Estimates, from a fitted model

For each compound: ML-estimated hardness [gigapascals]; ML-estimated heat conductivity [W m⁻¹ K⁻¹]
cubic TaNi₂Ge (space group Fm3̄m, #225): 4.68 9.9
Lu2TmNbO7: 9.9 0.98
Mn₇SiS₁₂: 3.36 1.84
HfFeMoC₃: 16.2 7.9
Te5Mo2: 2.07 4.67
AlMn₂: 6.4 20.4
IrB₆: 25.0 23.5
HgPbCl₃: 0.395 0.358
SiTe₂O₆: 5.8 3.19
YbHg₄In: 1.24 18.4
CeFe2Sb2: 3.42 3.36
Mn2YbPt2: 5.0 17.2
KGa₂Te: 1.32 1.48
ZrAu: 2.97 36.9
tetragonal W₅GeC₂ (space group I4/mcm, #140): 14.2 13.7
TiAlMo₂N₂: 6.9 11.3
Pd₂.₉₅Au₀.₀₅Pb: 2.22 2.85
Ti₀.₉₅Zr₀.₀₅: 2.35 17.1
IrSO₄: 8.2 8.5
YbMg₂Si₂: 5.5 5.2
TiFeNiPt: 3.67 23.6
Zr3Ge2: 7.7 14.6
AlB0.6C0.4Mo: 10.5 19.6
rhombohedral Mn₀.₉Fe₀.₁TiO₃ (space group R3̄, #148): 6.3 3.53